Estimated by a model fitted to DFT

{"compound": "HfO2", "space_group": "Pca21", "system": "complex of a Be_Hf substitution and a Ta_Hf substitution", "method": "ML-predicted HSE06", "stabilization energy of the pair in Be_Hf(-2) + Ta_Hf(0) → Be_Hf–Ta_Hf(-2) [eV]": 0.23}
{"compound": "diamond cubic Si", "system": "C_i-Mn_i pair", "method": "surrogate HSE06", "binding energy evaluated at the valence band's top [eV]": 1.4}
{"compound": "rutile GeO2", "system": "Te on the O sublattice next to the Fe-on-Ge substitution", "method": "estimated HSE06", "defect-pair binding energy for Fe_Ge(-1) + Te_O(0) → Fe_Ge–Te_O(-1) [eV]": 0.35}
{"compound": "θ-Al2O3", "system": "substitutional Ba on the Al sublattice next to a Zr atom occupying an Al site", "method": "ML-estimated HSE06", "binding energy for Ba_Al(-1) + Zr_Al(-1) → Ba_Al–Zr_Al(-2) [eV]": 0.04}